Properties predicted by machine learning for possibly hypothetical materials (not simulated directly):

the Sb<sub>2</sub>Te<sub>3</sub> monolayer/Ag(100) interface was studied in ML-r2SCAN+rVV10, where its W<sub>ad</sub> (unrelaxed) equals 0.85 J/m2.
Within ML-r2SCAN+U, tetragonal spinel Mn<sub>3</sub>O<sub>4</sub> is found to have a bulk modulus B<sub>0</sub> of 140 GPa.